Ca4ZnP7Rh6 in P4/mmm by ML-r2SCAN => B_0 124 GPa
beta-bismuth trifluoride by ML-r²SCAN+rVV10 => B_0 88 GPa